Ca3Nb2 [No. 139] by ML-r2SCAN → Debye velocity 2.7 km s⁻¹
Sc5MoFe6 [No. 71] by ML-r2SCAN → R at λ = 450 nm 48 %
Y2RhAl4Sb2 [No. 139] by ML-r2SCAN → maximum plasma frequency 4.0 eV
Y4Cu3Al [P4/mmm] by ML-r2SCAN → ρ_0λ along the best axis 15 ×10⁻¹⁶ Ω m²
Au8Rh [I4/mmm] by ML-r2SCAN → absorptive part of the interband relative permittivity at 0.75 eV 52
Na2Sr(CI3)2 [No. 14], calculated at 300 K by ML-r2SCAN → median phonon lifetime (heat-carrying modes) 5 ps
Li3Bi2ScS6 [No. 12] by ML-r²SCAN shifted to the HSE06 gap + spin-orbit coupling → n(589 nm) 3.5
TiBeCr2Fe2F16 [P21] by ML-r²SCAN+U → largest gap in the phonon spectrum 67 cm^-1